Machine-learning estimates, not calculations

ML-HSE06 gives the (Ti_Hf + Sn_Hf) complex in hafnium oxide [Pca2_1] (remark: shallow levels aren't counted) a transition level above valence band (-1/-3) of 4.73 eV.